Surrogate-model predictions

ML-HSE06 gives Cu on Ti's site next to Zn on Ti's site in anatase TiO2 (remark: shallow levels aren't counted) a E_C − ε(-2/-3) of 2.21 eV.

surrogate HSE06 gives a nearest-neighbor pair of La at a Sn site and Ga in place of one Sn atom in α-SnO (remark: shallow levels aren't counted) a 0/-2 transition level relative to the CBM (downward) of 0.01 eV.

ML-HSE06 gives Ba on Al's site next to Sc on Al's site in θ-Al2O3 (remark: shallow levels aren't counted) a E_C − ε(+2/+1) of 6.53 eV.

estimated HSE06 gives the Nb_Cu-Co_i pair in cuprite Cu2O (remark: shallow levels aren't counted) a transition level below conduction band (+3/+2) of 1.77 eV.

surrogate HSE06 predicts that a complex of the V_Si defect and the Si_C substitutional defect at nearest-neighbour separation in 4H-SiC [P63mc] (remark: shallow levels aren't counted) has a 0/-1 thermodynamic level below the CBM of 1.66 eV.

ML-estimated HSE06 gives a single Hf atom replacing Ga as a nearest neighbour of interstitial Zn in crystalline InGaZnO4, with Ga and Zn ordered in rows (remark: shallow levels aren't counted) a CBM-referenced depth of ε(+3/+1) of 0.47 eV.

estimated HSE06 gives F substituting for C in the first coordination shell of Sn substituting for C in C [Fd-3m] (remark: shallow levels aren't counted) a transition level below conduction band (-1/-2) of 0.89 eV.

ML-estimated HSE06 gives the first-neighbour pair formed by the P-on-Hf substitution and one Y atom in place of a host Hf atom in monoclinic HfO2 (remark: shallow levels aren't counted) a transition level below conduction band (-2/-4) of 0.4 eV.

ML-predicted HSE06 gives the P_O-Zr_Si pair in α-quartz SiO2 [P3221] (remark: shallow levels aren't counted) a +3/+2 thermodynamic level below the CBM of 6.62 eV.

ML-HSE06 gives a complex of N substituting for O and the Co_i defect at nearest-neighbour separation in zircon-type HfSiO4 (remark: shallow levels aren't counted) a CBM-referenced depth of ε(+1/0) of 3.39 eV.

ML-HSE06 gives C on B's site next to interstitial Ni in h-BN [P63/mmc] (remark: shallow levels aren't counted) a +1/0 transition level relative to the CBM (downward) of 2.39 eV.

ML-predicted HSE06 predicts that the Ca-on-In substitution in the first coordination shell of Ga substituting for P in zinc-blende InP [F-43m] (remark: shallow levels aren't counted) has a transition level below conduction band (+1/0) of 0.96 eV.

surrogate HSE06 predicts that a nearest-neighbor pair of a Pt_Si substitution and Cu substituting for Si in diamond cubic Si (remark: shallow levels aren't counted) has a transition level below conduction band (0/-1) of 0.64 eV.

estimated HSE06 predicts that the Sb_Y-F_i pair in bixbyite Y2O3 (remark: shallow levels aren't counted) has a CBM-referenced depth of ε(+2/+1) of 5.15 eV.

estimated HSE06 predicts that Be on Hf's site next to a vacancy of Zr in Hf0.5Zr0.5O2 in hafnia's polar orthorhombic form, with Hf and Zr in alternate (001) planes (remark: shallow levels aren't counted) has a 0/-1 level below the conduction band minimum of 4.12 eV.

ML-estimated HSE06 gives the W-on-Zr substitution paired with Nb at a site normally held by Zr at nearest-neighbour distance in monoclinic ZrO2 (remark: shallow levels aren't counted) a transition level below conduction band (-1/-2) of 0.24 eV.

ML-estimated HSE06 predicts that Zn substituting for Be paired with Hf occupying one Be site at nearest-neighbour distance in wurtzite BeO (remark: shallow levels aren't counted) has a depth of the 0/-2 level below the CBM of 1.57 eV.

ML-estimated HSE06 predicts that a F_i interstitial beside Ni at a Zn site in zinc-blende ZnSe [F-43m] (remark: shallow levels aren't counted) has a transition level below conduction band (-1/-2) of 0.19 eV.

ML-predicted HSE06 gives a rhenium atom occupying a tin site paired with substitutional selenium on the oxygen sublattice in rutile SnO2 (remark: shallow levels aren't counted) a +5/+3 level below the conduction band minimum of 2.59 eV.

estimated HSE06 predicts that the 1NN complex of Li substituting for Mo with Zn substituting for Mo in bulk 2H-MoS2 (remark: shallow levels aren't counted) has a transition level below conduction band (-2/-3) of 0.28 eV.

ML-predicted HSE06 predicts that Sn at a Zn site beside a Nb atom occupying a Zn site in wurtzite ZnO [P63mc] (remark: shallow levels aren't counted) has a distance of the +2/+1 level below the conduction band of 0.36 eV.

ML-predicted HSE06 predicts that the Ta_Ga substitutional defect immediately neighbouring the H interstitial in zinc-blende GaAs (remark: shallow levels aren't counted) has a +3/+1 transition level relative to the CBM (downward) of 1.33 eV.

ML-estimated HSE06 predicts that a Li_i interstitial beside Sb in place of one Al atom in wurtzite AlN (remark: shallow levels aren't counted) has an energy of the +1/-1 transition below the conduction band bottom of 0.98 eV.

surrogate HSE06 gives a nearest-neighbor pair of interstitial K and interstitial H in wurtzite GaN [P63mc] (remark: shallow levels aren't counted) a depth of the +2/0 level below the CBM of 0.9 eV.

ML-predicted HSE06 hybrid DFT gives a pair made of a Mn interstitial and a vanadium interstitial in cubic CeO2 (remark: shallow levels aren't counted) a trap depth Ec − Et (2+/+) of 0.77 eV.

estimated HSE06 predicts that a Fe interstitial beside a vacant Si site in SiGe, ordered as zinc blende (the real alloy is random) (remark: shallow levels aren't counted) has a transition level below conduction band (-1/-2) of 0.38 eV.

ML-HSE06 predicts that Lu on Ge's site next to Sn on Ge's site in quartz-type GeO2 (remark: shallow levels aren't counted) has a +2/+1 transition level relative to the CBM (downward) of 5.07 eV.

surrogate HSE06 predicts that a single C interstitial paired with the O vacancy at nearest-neighbour distance in periclase (MgO) (remark: shallow levels aren't counted) has a E_C − ε(+4/+2) of 5.11 eV.

surrogate HSE06 predicts that the 1NN complex of interstitial Cu with one F atom in place of a host Te atom in ZnTe [F-43m] (remark: shallow levels aren't counted) has a transition level below conduction band (0/-2) of 0.09 eV.

estimated HSE06 predicts that Zr at a site normally held by La and a single Be atom replacing La side by side in hexagonal La2O3 (remark: shallow levels aren't counted) has a ε(+2/0) measured down from the conduction band edge of 4.28 eV.

ML-estimated HSE06 predicts that a nearest-neighbor pair of a Li interstitial and Re on the Sc site in cubic Sc2O3 [Ia-3] (remark: shallow levels aren't counted) has a distance of the +1/0 level below the conduction band of 1.03 eV.

ML-predicted HSE06 predicts that Cu replacing an In atom next to a Te atom occupying an As site in CuAu-type InGaAs2 (an ordered alloy) (remark: shallow levels aren't counted) has a 0/-1 thermodynamic level below the CBM of 0.57 eV.